Predictions of a model fitted to DFT for possibly hypothetical materials (not first-principles results).

ML-r²SCAN predicts that the (210) facet of Zn₆Ni₇Ge₂ [Fd3̄m] has a specific surface energy of 1.61 J/m2.
ML-r2SCAN+rVV10 predicts that the (010) facet of CuAgAs₃Pd₇ [C2/m] has an E_vac − EF of 4.84 eV.
ML-HSE predicts that KLiZnGeAs4 [I-4] has an estimated bandgap energy of 1.40 eV.
ML-HSE06 + SOC predicts that the AlP₀.₆₂₅As₀.₃₇₅/Al₀.₈₁₂₅In₀.₁₈₇₅P heterojunction, (001) orientation, at the in-plane lattice constant of GaAs (remark: this method failed a lab check) has a barrier height for holes going from AlAs₀.₃₇₅P₀.₆₂₅ to In₀.₁₈₇₅Al₀.₈₁₂₅P of 0.10 eV.
ML-r2SCAN with HSE06 band edges gives a La-on-Y antisite defect (LaY) in Y₂La₂BaO₇ [P4₂/mnm] (in the growth that favours it most) (remark: further charges may be stable) a defect formation energy with EF halfway between the VBM and CBM of 0.43 eV.
ML-r2SCAN+rVV10 gives the (20-3) surface of AgP2 [P21/c] (from the bulk band edges) an E_vac − E_VBM of 4.99 eV.
ML-r2SCAN+rVV10 gives a-Si₀.₆₈H₀.₂₁N₀.₁₁ (density 1.890 g/cm³) (remark: a learned potential made the glass) a per-atom formation energy of 0.05 eV/atom.
ML-HSE06 on a learned potential's paths gives Cr vacancy hopping in Cr₃CsS₃ [P6₃/m] (ion charge: 2, path: the easiest) a migration barrier of 1.42 eV.
ML-r2SCAN+rVV10 with HSE06 band edges gives monolayer MoSe2 on PdTe2 (remark: this method failed a lab check) an electron injection barrier of 0.92 eV.
ML-r²SCAN predicts that the largely disordered TaMo/a-ZrO₂ interface (remark: a learned potential made the glass; this method failed a lab check) has an EWF of 3.82 eV.
ML-r2SCAN+U gives NiCu₂GeO₄ [P2/m] a modulus of rigidity of 64 GPa.
ML-r²SCAN predicts that a-SiO₂/(Ti,Ga)Ox/a-HfO₂ (Ti:Ga = 50:50 in the interlayer) (remark: a learned potential made the glass; this method failed a lab check; the HfO2 is largely crystalline) has a threshold-voltage change (ΔVTH) of 0.046 V.